Chapter 3 focuses on BaNa$_4$O$_3$, with an ML-estimated thermal conductivity k of 6.8 W/(m K). The ML-estimated fundamental band gap of Rb$_3$Zr$_{1.97}$Sn$_{0.03}$P$_5$S$_{18}$, for what it's worth, is 1.18 eV.